Formula & Space group & Theory & Transport spin polarization [%] \\
\hline
Hf₂Fe₃Bi & P6₃/mmc & ML-r²SCAN & 35 \\